Estimated by a model fitted to DFT

Mg(0001) on a rock salt-type LiF(001) substrate
functional: estimated r2SCAN+rVV10
remark: this method failed a lab check: a work of adhesion's change between two substrates
ideal work of separation: 0.22 J m⁻²

hexagonal Ta4AlC3(0001) on top of hexagonal Dy(10-11)
functional: estimated r2SCAN+rVV10
ideal work of separation: 3.14 J m⁻²

hexagonal AuSn(10-10) on top of face-centered cubic Au(110)
functional: estimated r2SCAN+rVV10
ideal work of separation: 1.68 J m⁻²

Os(0001) on an orthorhombic perovskite-type YAlO3(001) substrate
functional: estimated r2SCAN+rVV10
remark: this method failed a lab check: a work of adhesion's change between two substrates
ideal work of separation: 1.69 J m⁻²

Pnnm Pd2B(010) on Fm-3m NaBr(100)
functional: estimated r2SCAN+rVV10
remark: this method failed a lab check: work of separation
ideal work of separation: 0.58 J m⁻²

P42/mnm TiO2(110) on P42/mnm MnO2(110)
functional: estimated r2SCAN+rVV10
ideal work of separation: 2.66 J m⁻²

tetragonal MoO2(001) on top of wolframite-type InNbO4(110)
functional: estimated r2SCAN+rVV10
remark: this method failed a lab check: work of separation
ideal work of separation: 1.67 J m⁻²

orthorhombic YAlO3(110) on top of rhombohedral ZnTiO3(0001)
functional: estimated r2SCAN+rVV10
ideal work of separation: 1.83 J m⁻²

hexagonal MoN(10-10) on top of tetragonal BaWO4(001)
functional: estimated r2SCAN+rVV10
remark: this method failed a lab check: work of separation
ideal work of separation: 1.36 J m⁻²

trigonal CaZn2As2(0001) on top of cubic BaTe(100)
functional: estimated r2SCAN+rVV10
ideal work of separation: 0.63 J m⁻²

P6/mmm AlB2(0001) on Pm-3n W(100)
functional: estimated r2SCAN+rVV10
ideal work of separation: 5.34 J m⁻²

Pnma Ir2Si(001) on P6/mmm HfB2(0001)
functional: estimated r2SCAN+rVV10
ideal work of separation: 5.67 J m⁻²

cubic NdB6(111) on top of Cu3Au-type HfIr3(111)
functional: estimated r2SCAN+rVV10
ideal work of separation: 4.44 J m⁻²

tetragonal TaP(103) on top of tetragonal BaAu2O4(112)
functional: estimated r2SCAN+rVV10
remark: this method failed a lab check: work of separation
ideal work of separation: 2.93 J m⁻²

hexagonal ZrB2(10-11) on top of cubic ZrO2(111)
functional: estimated r2SCAN+rVV10
remark: this method failed a lab check: work of separation
ideal work of separation: 1.58 J m⁻²

body-centered cubic V(110) on top of orthorhombic KAuO2(001)
functional: estimated r2SCAN+rVV10
remark: this method failed a lab check: work of separation
ideal work of separation: 0.32 J m⁻²

monoclinic HfTe3(001) on top of hexagonal BaAg5(0001)
functional: estimated r2SCAN+rVV10
ideal work of separation: 1.08 J m⁻²

cubic CoSi2(110) on top of hexagonal Tc(10-10)
functional: estimated r2SCAN+rVV10
ideal work of separation: 4.64 J m⁻²

P-3m1 Ta2C(0001) on Fd-3m ScNi2(111)
functional: estimated r2SCAN+rVV10
ideal work of separation: 5.16 J m⁻²

tetragonal ZrH2(101) on top of hexagonal VB2(10-11)
functional: estimated r2SCAN+rVV10
ideal work of separation: 3.01 J m⁻²

tetragonal Ti4O5(101) on top of hexagonal La(0001)
functional: estimated r2SCAN+rVV10
ideal work of separation: 2.51 J m⁻²

pyrite-type PdAs2(110) on top of cubic Ni3Ge(110)
functional: estimated r2SCAN+rVV10
ideal work of separation: 3.33 J m⁻²

hexagonal V2AlC(0001) on top of monoclinic PbTi3O7(001)
functional: estimated r2SCAN+rVV10
remark: this method failed a lab check: work of separation
ideal work of separation: 2.97 J m⁻²

monoclinic Pt6Si5(001) on top of face-centered cubic Rh(111)
functional: estimated r2SCAN+rVV10
ideal work of separation: 4.69 J m⁻²

Ni(111) on a fluorite-type PbF2(111) substrate
functional: estimated r2SCAN+rVV10
remark: this method failed a lab check: a work of adhesion's change between two substrates
ideal work of separation: 0.84 J m⁻²

RuAl(110) on TaN(110) (rock salt structure)
functional: estimated r2SCAN+rVV10
remark: this method has passed no lab check, and failed one on pairs that react
ideal work of separation: 4.24 J m⁻²

Os(0001) on a Hf-terminated aluminium diboride-type HfB2(0001) substrate
functional: estimated r2SCAN+rVV10
remark: this method has passed no lab check, and failed one on pairs that react
ideal work of separation: 5.87 J m⁻²

Pm-3m RuAl(100) on R-3c NdAlO3(01-12)
functional: estimated r2SCAN+rVV10
remark: this method failed a lab check: work of separation
ideal work of separation: 1.88 J m⁻²

hexagonal Zr5Si3(10-10) on top of hexagonal YSi2(10-10)
functional: estimated r2SCAN+rVV10
ideal work of separation: 3.32 J m⁻²

tetragonal MoSi2(001) on top of rhombohedral RbHoSe2(10-14)
functional: estimated r2SCAN+rVV10
remark: this method failed a lab check: work of separation
ideal work of separation: 0.86 J m⁻²

rhombohedral KBrO3(11-20) on top of orthorhombic Au2O3(010)
functional: estimated r2SCAN+rVV10
ideal work of separation: 1.18 J m⁻²

cubic CoSi(100) on top of orthorhombic BaCeO3(010)
functional: estimated r2SCAN+rVV10
remark: this method failed a lab check: work of separation
ideal work of separation: 1.82 J m⁻²